Q: What does ML-r²SCAN give for ringwoodite (Mg2SiO4) (T = 300 K)?
A: The lattice thermal conductivity is 34.4 W/(m K).